compound, method, remark, result
InxGa1−xAs (x = 0.75)/In0.1875Al0.75Ga0.0625As interface on a (110) In0.96Ga0.04P substrate, ML-HSE06+SOC, this method failed a lab check, valence band offset (In0.75Ga0.25As relative to In0.1875Al0.75Ga0.0625As) 0.43 eV
GaAs/In0.125Ga0.875As0.75Sb0.25 on GaAs(001), ML-HSE06+SOC, this method failed a lab check, valence band offset (GaAs relative to In0.125Ga0.875As0.75Sb0.25) -0.44 eV